Estimates, from a fitted model

Columns: ML-estimated transverse sound velocity [km/s]; ML-estimated bulk modulus [GPa]
CsTaSe2 is 1.96 52